Neural-network predictions for real and hypothetical materials:

MgS in Fm-3m, S migration by the vacancy mechanism, charge: -2, path: the easiest | ML-r2SCAN on a learned potential's paths | migration barrier: 1.80 eV